Please note that all values here are machine-learned estimates of the indicated method's results, not actual calculations or measurements. Some random noise has been added.

Our estimated r2SCAN+rVV10 estimate of the relaxed interfacial work of separation for Pd(001) on tungsten carbide-type MoC(10-10) with a sheet density of 9.5e14 O atoms per cm² where the two meet (remark: this method has passed no lab check, and failed one on pairs that react) is 1.3 J/m2.
The table lists the estimated HSE06 neutral complex binding energy for the 1NN complex of Fe at an interstitial site with H at a site normally held by O in wurtzite ZnO as 1.0 eV.
Property: work of separation after relaxation; system: HfSiO4(100) (zircon structure) coated with Au(001), with 2.6 atoms/nm² of C at the boundary (remark: this method failed a lab check: a work of adhesion's change between two substrates); estimated r2SCAN+rVV10 value: 0.75 J/m².
The estimated HSE06 prediction for the binding energy (energy released when two neutral defects form a neutral pair) of one N atom in place of a host Si atom with an extra O atom between lattice sites as its nearest neighbour in silicon is about 1.33 eV.
The table lists the estimated HSE06 pair stabilization energy (energy saved by combining two neutral defects into a neutral complex) for an extra Ag atom between lattice sites immediately neighbouring one Mn atom in an interstitial position in orthorhombic Si2N2O as 0.7 eV.
The short answer is that the estimated HSE06 binding energy (cost of moving the two defects far apart, all species neutral) for an added Co atom on top of the layer with the Fe adatom as its nearest neighbour in monolayer MoS2 is 1.83 eV.
Method: estimated r2SCAN; property: relaxed work of separation (impurity left on the energetically preferred surface); structure: an interface holding Zr at a dose of 1.1e15 cm^-2 between Ni(111) and rock salt-type ZrN(110) (remark: not checked against measurements); value: 3.9 J/m2.
Estimated interfacial work of separation (both surfaces relaxed, impurity retained by the one that binds it more strongly) for an interface holding 1.4e15 atoms/cm² of Cl between Pt(001) and LiCl(001) (rock salt structure) (remark: not checked against measurements) (estimated r2SCAN): about 0.2 J/m².
